Estimates for ideal, clean interfaces

We ran ML-predicted r2SCAN+rVV10 on Pmmn Ag3Sn(100) on Pnma LaAsTe(100) (remark: this method failed a lab check: work of separation) and found that its work of separation is 0.9 J/m². We ran ML-predicted r2SCAN+rVV10 on LiCoO2(10-14) [R-3m] with a CdS(100) [F-43m] overlayer and found that its work of separation is 0.8 J/m². We ran ML-predicted r2SCAN+rVV10 on P6/mmm LaGa2(0001) on P63mc ZnS(10-10) (remark: this method failed a lab check: work of separation) and found that its work of separation is 1.8 J/m². We ran ML-predicted r2SCAN+rVV10 on Fm-3m Au(100) on R-3m RbTbSe2(0001) (remark: this method failed a lab check: work of separation) and found that its work of separation is 0.5 J/m². We ran ML-predicted r2SCAN+rVV10 on NbRh3(111) [Pm-3m] with a Bi(01-12) [R-3m] overlayer and found that its work of separation is 2.7 J/m². We ran ML-predicted r2SCAN+rVV10 on Cd(0001) on Nb2C(01−11) (anti-CdI2 structure) (remark: this method has passed no lab check, and failed one on pairs that react) and found that its work of separation is 2.1 J/m². When TiSb2(112) [I4/mcm] with an Ir3Si(101) [I4/mcm] overlayer is calculated with ML-predicted r2SCAN+rVV10, the work of separation is 3.3 J/m². When MgF2(110) [P4_2/mnm] with a Ta3B2(110) [P4/mbm] overlayer is calculated with ML-predicted r2SCAN+rVV10 (remark: this method failed a lab check: work of separation), the work of separation is 0.9 J/m². When MgB9N(0001) [R-3m] with a PrMg(100) [Pm-3m] overlayer is calculated with ML-predicted r2SCAN+rVV10 (remark: this method failed a lab check: work of separation), the work of separation is 2.5 J/m². When MoS2(0001) [P6_3/mmc] with an Y5Ge3(10-10) [P6_3/mcm] overlayer is calculated with ML-predicted r2SCAN+rVV10 (remark: this method failed a lab check: work of separation), the work of separation is 1.6 J/m². When Pmmn RuB2(110) on Pm-3m KMgF3(110) is calculated with ML-predicted r2SCAN+rVV10 (remark: this method failed a lab check: work of separation), the work of separation is 1.1 J/m². When I41/amd TiO2(101) on F-43m NbFeSb(110) is calculated with ML-predicted r2SCAN+rVV10, the work of separation is 1.5 J/m². When Pm-3m TbMg(111) on P6222 TaGe2(10-11) is calculated with ML-predicted r2SCAN+rVV10, the work of separation is 2.8 J/m². When Cmcm ScSi(010) on I41/amd YSi2(103) is calculated with ML-predicted r2SCAN+rVV10, the work of separation is 1.8 J/m². When CoSi(100) [P2_13] with a TaN(11-20) [P-62m] overlayer is calculated with ML-predicted r2SCAN+rVV10, the work of separation is 2.1 J/m². When P63/mmc NbSe2(0001) on Pm-3m ScAl3(100) is calculated with ML-predicted r2SCAN+rVV10, the work of separation is 1.7 J/m². We ran ML-predicted r2SCAN+rVV10 on the Pb(001)/Si-terminated RuSi(111) (caesium chloride type) interface (remark: this method has passed no lab check, and failed one on pairs that react) and found that its work of separation is 1.4 J/m². We ran ML-predicted r2SCAN+rVV10 on K2Se(111) [Fm-3m] with an YPt2(111) [Fd-3m] overlayer (remark: this method failed a lab check: work of separation) and found that its work of separation is 1.1 J/m². When HoHg(110) [Pm-3m] with an YSi2(11-20) [P6/mmm] overlayer is calculated with ML-predicted r2SCAN+rVV10, the work of separation is 1.9 J/m². When NaCl(100) [Fm-3m] with a La2O2Te(102) [I4/mmm] overlayer is calculated with ML-predicted r2SCAN+rVV10, the work of separation is 0.6 J/m². We ran ML-predicted r2SCAN+rVV10 on YPtSb(110) [F-43m] with a BeTe(110) [F-43m] overlayer and found that its work of separation is 0.8 J/m². We ran ML-predicted r2SCAN+rVV10 on V2MoO8(010) [Cmm2] with a BiF3(101) [Pnma] overlayer and found that its work of separation is 0.5 J/m². We ran ML-predicted r2SCAN+rVV10 on HfZrO4(101) [P-1] [baddeleyite (-101)] with a Sr3SnO(100) [Pm-3m] overlayer (remark: this method failed a lab check: work of separation) and found that its work of separation is 1.4 J/m². We ran ML-predicted r2SCAN+rVV10 on PdSb2(111) [Pa-3] with a ScPt(110) [Pm-3m] overlayer and found that its work of separation is 2.2 J/m². When the Pd(111)/BaSO4(100) (baryte type) interface is calculated with ML-predicted r2SCAN+rVV10 (remark: this method failed a lab check: a work of adhesion's change between two substrates), the work of separation is 0.6 J/m². We ran ML-predicted r2SCAN+rVV10 on Fm-3m LaH2(110) on P4/mmm TiAl(110) and found that its work of separation is 1.6 J/m². We ran ML-predicted r2SCAN+rVV10 on NdPt2(100) [Fd-3m] with an Ir(110) [Fm-3m] overlayer and found that its work of separation is 4.6 J/m². When Ag2GeS3(100) [Cmc2_1] with a BiPO4(10-10) [P3_121] overlayer is calculated with ML-predicted r2SCAN+rVV10, the work of separation is 0.4 J/m². When BaZrO3(110) [Pm-3m] with an AlO2H(100) [Pnma] overlayer is calculated with ML-predicted r2SCAN+rVV10, the work of separation is 1.3 J/m². We ran ML-predicted r2SCAN+rVV10 on NbSb2(20-1) [C2/m] with a ZrRu(110) [Pm-3m] overlayer and found that its work of separation is 2.6 J/m². We ran ML-predicted r2SCAN+rVV10 on Co2Si(101) [Pnma] with a Nb6C5(110) [C2/m] overlayer and found that its work of separation is 4.4 J/m². When Fm-3m LaH2(110) on I-42d CuAlS2(101) is calculated with ML-predicted r2SCAN+rVV10 (remark: this method failed a lab check: work of separation), the work of separation is 1.3 J/m².